# Learned estimates of DFT results for materials that may not exist (not simulated directly)

[ML-r²SCAN+rVV10 with HSE06 band edges] RbF(100) (Fm-3m) on Na2HgO2(001) (I4/mmm), coincidence cell 2: valence-band edge of the film above that of the substrate = -3.28 eV
[ML-r²SCAN+rVV10 with HSE06 band edges] Xe(100) (Fm-3m) on Si(110) (Fd-3m), coincidence cell 3: valence-band edge of the film above that of the substrate = -2.92 eV